Estimates, from a fitted model

For each compound: ML-estimated energy gap [eV]; ML-estimated volume per atom [Å³]; ML-estimated bulk modulus [GPa]; ML-estimated enthalpy of formation ΔH_f [eV/atom]; ML-estimated polycrystalline shear modulus [GPa]
La3Zr3AgGeSe13 = 1.4 25 57 -1.6 26.5
NaC4O2F2 = 3.6 12.7 18 -1.1 8.9
Y(TlSe)3 = 1.2 29 28 -1.0 14.4
RbBaCO3F = 6.2 17.7 44 -2.6 18.9
Rb3AsO4 (trirubidium arsenate) = 4.9 19.8 34 -2.0 13.0
CoGeS (Pca2_1) = 0.41 14.4 130 -0.41 93
Sb2Pb0.4Hg0.6O6 = 3.0 12.9 150 -1.4 61
TlSnH4NF8 = 4.7 12.6 19 -1.7 8.0
KAlCuO3 = 2.2 14.1 69 -2.2 31.9
GaLu2O12Cl3 = 6.3 14.6 40 -1.2 19.3
CeSCl = 2.3 24 65 -2.6 30.6
EuIn4Cu3O12 (Im-3) = 1.4 11.2 180 -1.6 72
K3PCO8 = 5.8 15.0 30 -1.8 12.9
SrMn3P4O2.8Se11.2 = 2.4 24 28 -0.9 14.4
TiAsSe7F6 (P-1) = 1.9 21 20 -1.4 10.2
O2CsYb = 4.2 18.1 78 -2.9 38.1